Neural-network predictions for materials that may not exist.

In2PdPt (P4/mmm) by ML-r²SCAN -> states at Fermi level 0.323 per eV per atom
cubic NiRhCuSb (F-43m) by ML-r²SCAN -> mean sound speed 1.67 km/s
triclinic Rb2NaLi3Se3O12 (P1) by ML-r²SCAN -> widest phonon gap 260 cm-1
hexagonal Zr2Co3Zn (P63/mmc) by ML-r²SCAN -> interband ε2 (2 eV) 27.0
orthorhombic Nb6MnAu (Cmmm) by ML-r²SCAN -> spin polarisation at Fermi level 1 %
tetragonal La2EuO4 (I4cm) by ML-r²SCAN -> magnetisation 0.633 T
monoclinic TmTaO4 (thulium orthotantalate) (P2/c) by ML-r2SCAN shifted to the HSE06 gap -> refractive index at 589 nm 2.08
InAs/In0.625Al0.375As, coherently strained to (001)-oriented InP by ML-HSE06 + SOC -> predicted second layer's gap 1.14 eV